{"compound": "O in the Ti matrix (T = 500 K)", "method": "ML-r²SCAN", "grain boundary segregation free energy [eV]": -0.10}